rock-salt MgO (100) with a rhombohedral Bi$_2$GeTe$_4$ (0001) overlayer
functional: ML-r2SCAN+rVV10
remark: this method failed a lab check
work of separation: 0.3 J/m²

Fd-3m ZrMo2(111) on Pnma GdScO3(001)
functional: ML-r2SCAN+rVV10
remark: this method failed a lab check
work of separation: 2.7 J/m²

α-ZnAl$_2$S$_4$ (100) with a B2 YAg (110) overlayer
functional: ML-r2SCAN+rVV10
remark: this method failed a lab check
work of separation: 2.0 J/m²

half-Heusler DyNiSb (100) with a fcc Au (100) overlayer
functional: ML-r2SCAN+rVV10
remark: this method failed a lab check
work of separation: 2.4 J/m²

cubic SrS (100) with an α-ThSiO$_4$ (110) overlayer
functional: ML-r2SCAN+rVV10
remark: this method failed a lab check
work of separation: 0.6 J/m²

hexagonal MoSe$_2$ (0001) with a rhombohedral Y$_6$WO$_{12}$ (11$\bar{2}$0) overlayer
functional: ML-r2SCAN+rVV10
remark: this method failed a lab check
work of separation: 0.4 J/m²

tetragonal V$_8$N (210) with an α-Ta (100) overlayer
functional: ML-r2SCAN+rVV10
remark: this method failed a lab check
work of separation: 5.2 J/m²

Pnma NiGe(011) on Pnma Mg2Si(001)
functional: ML-r2SCAN+rVV10
remark: this method failed a lab check
work of separation: 1.9 J/m²

cubic Na$_2$Se (111) with a tetragonal CuAu (110) overlayer
functional: ML-r2SCAN+rVV10
remark: this method failed a lab check
work of separation: 0.7 J/m²

P63/mmc Ti2AlN(0001) on P42/mnm MoO2(101)
functional: ML-r2SCAN+rVV10
remark: this method failed a lab check
work of separation: 4.8 J/m²

monoclinic Al$_2$O$_3$ (100) with a hexagonal LiO (10$\bar{1}$0) overlayer
functional: ML-r2SCAN+rVV10
remark: this method failed a lab check
work of separation: 0.7 J/m²

hexagonal WN (0001) with a monoclinic Ba$_3$As$_{14}$ (010) overlayer
functional: ML-r2SCAN+rVV10
remark: this method failed a lab check
work of separation: 2.9 J/m²

orthorhombic Al$_2$TiO$_5$ (010) with a rhombohedral NiBr$_2$ (0001) overlayer
functional: ML-r2SCAN+rVV10
remark: this method failed a lab check
work of separation: 0.2 J/m²

tetragonal BaTe$_3$ (101) with a hexagonal Mo$_2$GaC (0001) overlayer
functional: ML-r2SCAN+rVV10
remark: this method failed a lab check
work of separation: 2.8 J/m²

tetragonal XeF$_2$ (101) with an orthorhombic LaInO$_3$ (100) overlayer
functional: ML-r2SCAN+rVV10
remark: this method failed a lab check
work of separation: 1.1 J/m²

monoclinic LaNbO$_4$ (010) with a TiO$_2$ (101) [I4$_1$/amd] overlayer
functional: ML-r2SCAN+rVV10
remark: this method failed a lab check
work of separation: 1.1 J/m²

orthorhombic Sr$_3$Sn$_2$O$_7$ (100) with a cubic InAs (111)A overlayer
functional: ML-r2SCAN+rVV10
remark: this method failed a lab check
work of separation: 0.8 J/m²

α-AlAsO$_4$ (01$\bar{1}$2) with a tetragonal PrOI (001) overlayer
functional: ML-r2SCAN+rVV10
remark: this method failed a lab check
work of separation: 0.3 J/m²

α-AlAsO$_4$ (0001) with a cubic PtSn$_2$ (111) overlayer
functional: ML-r2SCAN+rVV10
remark: this method failed a lab check
work of separation: 0.8 J/m²

hexagonal Pd$_2$Si (0001) with a Ruddlesden-Popper Ba$_2$ZrS$_4$ (001) overlayer, fit 2
functional: ML-r2SCAN+rVV10
remark: this method failed a lab check
work of separation: 1.3 J/m²

half-Heusler TaRuSb (100) with an orthorhombic K$_2$PtS$_2$ (001) overlayer
functional: ML-r2SCAN+rVV10
remark: this method failed a lab check
work of separation: 0.8 J/m²

P63/mmc MoS2(0001) on Pbcn CaB2O4(001)
functional: ML-r2SCAN+rVV10
remark: this method failed a lab check
work of separation: 0.3 J/m²

monoclinic SrAl$_4$O$_7$ (001) with an α-BaCu$_2$S$_2$ (001) overlayer
functional: ML-r2SCAN+rVV10
remark: this method failed a lab check
work of separation: 1.4 J/m²

orthorhombic CsPbBr$_3$ (010) with a loellingite FeAs$_2$ (010) overlayer
functional: ML-r2SCAN+rVV10
remark: this method failed a lab check
work of separation: 0.5 J/m²